Surrogate-model predictions

film of I41/a CaMoO4 (101) on I-42d CuInTe2 (110) by surrogate r2SCAN+rVV10 → interfacial work of separation 0.39 J/m^2